# Neural-network predictions for known or invented materials (not calculations)

[ML-r²SCAN] VW₈Mn₄ (R3̄m, #166): plasma frequency = 2.77 eV
[ML-r²SCAN] Nb₂GaN (Cmcm, #63): plasma frequency = 4.14 eV
[ML-r²SCAN] ScMn₆As₄ (P6̄m2, #187): plasma frequency = 1.83 eV
[ML-r²SCAN] Ba₂RhZn₃ (Fmmm, #69): plasma frequency = 3.60 eV
[ML-r²SCAN] TaRu3Mn2 (P4/mmm): plasma frequency = 3.83 eV
[ML-r²SCAN+rVV10] Ba5La2In2Sb6P (R3m): plasma frequency = 1.43 eV
[ML-r²SCAN+rVV10] LaBi₂ (P2₁/m, #11): plasma frequency = 2.17 eV
[ML-r²SCAN] LaFe₂In (Pmma, #51): plasma frequency = 3.06 eV
[ML-r²SCAN] Ca₂Mg₅Pd₃Pt₆ (R3, #146): plasma frequency = 3.22 eV
[ML-r²SCAN+rVV10] Cs14O3Te2 (R-3m): plasma frequency = 1.19 eV
[ML-r²SCAN] CaAg₃Sn (P4/nmm, #129): plasma frequency = 4.65 eV
[ML-r²SCAN] TaRh6Pt2 (C2/m): plasma frequency = 4.34 eV